| compound | symmetry | system | functional | remark | result |
|---|---|---|---|---|---|
| AuPd<sub>2</sub>Mn<sub>2</sub> | C2/m | - | ML-r2SCAN | - | bulk resistivity at room temperature 14 μΩ·cm |
| glassy 61Al<sub>2</sub>O<sub>3</sub>-30.5HfO<sub>2</sub>-8.5La<sub>2</sub>O<sub>3</sub> (mol%) | - | - | ML-r2SCAN with HSE06's shift | a learned potential made the glass; this method failed a lab check | estimated optical band gap (Tauc) 6.1 eV |
| Th3P4-type Pa<sub>3</sub>As<sub>4</sub> | - | interchange of one As atom and one Pa atom, charge: 0 | ML-r2SCAN | - | defect formation energy E<sub>form</sub> of a closely spaced antisite pair 5.3 eV |
| AlSb<sub>0.3125</sub>As<sub>0.6875</sub>/AlP<sub>0.25</sub>As<sub>0.75</sub> heterojunction, pseudomorphic on Ge<sub>0.90625</sub>Sn<sub>0.09375</sub>(110) | - | - | ML-HSE06 + SOC | this method failed a lab check | band offset VBM(AlAs<sub>0.6875</sub>Sb<sub>0.3125</sub>) − VBM(AlAs<sub>0.75</sub>P<sub>0.25</sub>) 0.6 eV |